Crystal & Symmetry & System & Method & Diffusion barrier [eV] \\
\hline
CaPbZrTiO6 & P21 & Ti diffusion via vacancies, ion charge: 2, path: the easiest & ML-r2SCAN on a learned potential's paths & 3.01 \\
intermetallic NbVMo & I4mm & Nb diffusion via vacancies, path: the easiest & ML-r2SCAN on a learned potential's paths & 0.82 \\
calcium cadmium hafnium oxide (CaCdHf2O6) & P21/m & Cd_i migration, ion charge: 3, path: the easiest & ML-r2SCAN on a learned potential's paths & 0.57 \\
Cu4BiP10 & R3m & Cu migration by the vacancy mechanism, path: the easiest & ML-r2SCAN on a learned potential's paths & 1.11 \\